Output of a DFT surrogate for materials that may not exist (not simulated directly):

Calculations on the In0.4375Al0.5625As0.25P0.75/InGaP (In fraction 0.125) heterojunction (substrate: GaAs0.375P0.625(001)) with ML-HSE06 with spin–orbit coupling (remark: this method failed a lab check) yield a CBO (In0.125Ga0.875P − In0.4375Al0.5625As0.25P0.75) of 0.31 eV.
With ML-HSE06 with spin–orbit coupling, we obtain for the indium antimonide/GaAsSb (Sb fraction 0.8125) heterojunction (substrate: In0.5Al0.5As0.0625P0.9375(001)) (remark: this method failed a lab check) a CBO (GaAs0.1875Sb0.8125 − InSb) of 0.52 eV.
Calculations on the CdMgSe (Cd fraction 0.5)/InGaAs (In fraction 0.375) heterojunction (substrate: InP(001)) with ML-HSE06 with spin–orbit coupling (remark: this method failed a lab check) yield a CBO (In0.375Ga0.625As − Cd0.5Mg0.5Se) of -0.46 eV.
Calculations on the InAsP (P fraction 0.6875)/In0.6875Al0.3125As0.125P0.875 heterojunction (substrate: In0.3125Al0.6875As0.4375Sb0.5625(001)) with ML-HSE06 with spin–orbit coupling (remark: this method failed a lab check) yield a CBO (In0.6875Al0.3125As0.125P0.875 − InAs0.3125P0.6875) of 0.46 eV.
With ML-HSE06 with spin–orbit coupling, we obtain for InP/Al0.875Ga0.125As0.4375Sb0.5625 on InP(110) (remark: this method failed a lab check) a CBO (Al0.875Ga0.125As0.4375Sb0.5625 − InP) of 0.58 eV.
Calculations on In0.875Ga0.125As/MgSe on InP(110) with ML-HSE06 with spin–orbit coupling (remark: this method failed a lab check) yield a CBO (MgSe − In0.875Ga0.125As) of 1.13 eV.
With ML-HSE06 with spin–orbit coupling, we obtain for the ZnSSe (Se fraction 0.875)/aluminum arsenide heterojunction (substrate: InP(001)) (remark: this method failed a lab check) a CBO (AlAs − ZnS0.125Se0.875) of 0.18 eV.
With ML-HSE06 with spin–orbit coupling, we obtain for the Hg0.5625Cd0.3125Mg0.125Te/ZnCdTe (Zn fraction 0.4375) heterojunction (substrate: MgTe(001)) (remark: this method failed a lab check) a CBO (Zn0.4375Cd0.5625Te − Hg0.5625Cd0.3125Mg0.125Te) of 0.76 eV.
Calculations on Si0.90625Sn0.09375/ZnS0.625Se0.0625Te0.3125 on Ge(110) with ML-HSE06 with spin–orbit coupling (remark: this method failed a lab check) yield a CBO (ZnS0.625Se0.0625Te0.3125 − Si0.90625Sn0.09375) of 0.34 eV.
With ML-HSE06 with spin–orbit coupling, we obtain for Si0.65625Ge0.34375/Si0.875Ge0.125 on Ge(001) (remark: this method failed a lab check) a CBO (Si0.875Ge0.125 − Si0.65625Ge0.34375) of -0.19 eV.
Calculations on the InGaAs (In fraction 0.5)/InAlAs (In fraction 0.75) heterojunction (substrate: In0.375Ga0.625As(001)) with ML-HSE06 with spin–orbit coupling (remark: this method failed a lab check) yield a CBO (In0.75Al0.25As − In0.5Ga0.5As) of 0.15 eV.
With ML-HSE06 with spin–orbit coupling, we obtain for the ZnSTe (Te fraction 0.6875)/HgMgS (Hg fraction 0.625) heterojunction (substrate: InP(110)) (remark: this method failed a lab check) a CBO (Hg0.625Mg0.375S − ZnS0.3125Te0.6875) of -1.17 eV.
With ML-HSE06 with spin–orbit coupling, we obtain for Si0.75Ge0.125Sn0.125/Si0.5Ge0.5 on Ge(001) (remark: this method failed a lab check) a CBO (Si0.5Ge0.5 − Si0.75Ge0.125Sn0.125) of 0.05 eV.
With ML-HSE06 with spin–orbit coupling, we obtain for the SiGe (Ge fraction 0.75)/GaAs0.5625P0.25Sb0.1875 heterojunction (substrate: GaP(001)) (remark: this method failed a lab check) a CBO (GaAs0.5625P0.25Sb0.1875 − Si0.25Ge0.75) of 0.16 eV.
Calculations on the Al0.125Ga0.875As0.5P0.5/InAlP (In fraction 0.9375) heterojunction (substrate: GaAs(001)) with ML-HSE06 with spin–orbit coupling (remark: this method failed a lab check) yield a CBO (In0.9375Al0.0625P − Al0.125Ga0.875As0.5P0.5) of -0.34 eV.
With ML-HSE06 with spin–orbit coupling, we obtain for the AlAsP (P fraction 0.8125)/SiGe (Ge fraction 0.875) heterojunction (substrate: GaAs(001)) (remark: this method failed a lab check) a CBO (Si0.125Ge0.875 − AlAs0.1875P0.8125) of 0.39 eV.
With ML-HSE06 with spin–orbit coupling, we obtain for the SiGe (Ge fraction 0.1875)/SiGe (Ge fraction 0.03125) heterojunction (substrate: Si(001)) (remark: this method failed a lab check) a CBO (Si0.96875Ge0.03125 − Si0.8125Ge0.1875) of -0.05 eV.
With ML-HSE06 with spin–orbit coupling, we obtain for the InGaAs (In fraction 0.4375)/GaAsP (P fraction 0.375) heterojunction (substrate: In0.25Al0.75As(001)) (remark: this method failed a lab check) a CBO (GaAs0.625P0.375 − In0.4375Ga0.5625As) of 0.47 eV.
With ML-HSE06 with spin–orbit coupling, we obtain for the InGaP (In fraction 0.0625)/Hg0.3125Zn0.6875S0.6875Se0.3125 heterojunction (substrate: GaAs(001)) (remark: this method failed a lab check) a CBO (Hg0.3125Zn0.6875S0.6875Se0.3125 − In0.0625Ga0.9375P) of -0.57 eV.
With ML-HSE06 with spin–orbit coupling, we obtain for the AlAsP (P fraction 0.1875)/AlAsSb (Sb fraction 0.4375) heterojunction (substrate: In0.5625Al0.4375P(001)) (remark: this method failed a lab check) a CBO (AlAs0.5625Sb0.4375 − AlAs0.8125P0.1875) of 0.14 eV.
Calculations on the AlAsP (P fraction 0.4375)/In0.4375Ga0.5625As0.125P0.875 heterojunction (substrate: InP(001)) with ML-HSE06 with spin–orbit coupling (remark: this method failed a lab check) yield a CBO (In0.4375Ga0.5625As0.125P0.875 − AlAs0.5625P0.4375) of 0.03 eV.
With ML-HSE06 with spin–orbit coupling, we obtain for the In0.375Ga0.625P0.5Sb0.5/In0.25Al0.75As0.1875Sb0.8125 heterojunction (substrate: GaSb(110)) (remark: this method failed a lab check) a CBO (In0.25Al0.75As0.1875Sb0.8125 − In0.375Ga0.625P0.5Sb0.5) of 0.91 eV.
Calculations on the GaAsP (P fraction 0.625)/InAlAs (In fraction 0.25) heterojunction (substrate: InAs0.625P0.375(001)) with ML-HSE06 with spin–orbit coupling (remark: this method failed a lab check) yield a CBO (In0.25Al0.75As − GaAs0.375P0.625) of 0.49 eV.
With ML-HSE06 with spin–orbit coupling, we obtain for the In0.5Ga0.5As0.9375Sb0.0625/GaAsSb (Sb fraction 0.5625) heterojunction (substrate: GaAs(001)) (remark: this method failed a lab check) a CBO (GaAs0.4375Sb0.5625 − In0.5Ga0.5As0.9375Sb0.0625) of 0.57 eV.
Calculations on the Hg0.125Zn0.875S0.5625Te0.4375/aluminum phosphide heterojunction (substrate: InP(001)) with ML-HSE06 with spin–orbit coupling (remark: this method failed a lab check) yield a CBO (AlP − Hg0.125Zn0.875S0.5625Te0.4375) of -0.24 eV.
Calculations on GaP/AlAs0.3125P0.6875 on InAs(001) with ML-HSE06 with spin–orbit coupling (remark: this method failed a lab check) yield a CBO (AlAs0.3125P0.6875 − GaP) of 0.16 eV.
Calculations on the ZnCdSe (Zn fraction 0.4375)/CdSSe (Se fraction 0.875) heterojunction (substrate: In0.125Ga0.875As(001)) with ML-HSE06 with spin–orbit coupling (remark: this method failed a lab check) yield a CBO (CdS0.125Se0.875 − Zn0.4375Cd0.5625Se) of -0.30 eV.
Calculations on Si0.90625Ge0.09375/Al0.5625Ga0.4375As0.75P0.25 on Si0.5Ge0.5(001) with ML-HSE06 with spin–orbit coupling (remark: this method failed a lab check) yield a CBO (Al0.5625Ga0.4375As0.75P0.25 − Si0.90625Ge0.09375) of 0.55 eV.
Calculations on Si0.46875Ge0.5Sn0.03125/Si0.125Ge0.84375Sn0.03125 on Ge(001) with ML-HSE06 with spin–orbit coupling (remark: this method failed a lab check) yield a CBO (Si0.125Ge0.84375Sn0.03125 − Si0.46875Ge0.5Sn0.03125) of 0.29 eV.
Calculations on the InGaP (In fraction 0.4375)/SiSn (Sn fraction 0.09375) heterojunction (substrate: Si(001)) with ML-HSE06 with spin–orbit coupling (remark: this method failed a lab check) yield a CBO (Si0.90625Sn0.09375 − In0.4375Ga0.5625P) of -0.41 eV.
Calculations on the hafnium/AlGaAs (Al fraction 0.125) heterojunction (substrate: Si0.25Ge0.75(001)) with ML-HSE06 with spin–orbit coupling (remark: this method failed a lab check) yield a CBO (Al0.125Ga0.875As − Hf) of -0.03 eV.
With ML-HSE06 with spin–orbit coupling, we obtain for the AlGaAs (Al fraction 0.625)/InAlAs (In fraction 0.0625) heterojunction (substrate: InP(001)) (remark: this method failed a lab check) a CBO (In0.0625Al0.9375As − Al0.625Ga0.375As) of -0.07 eV.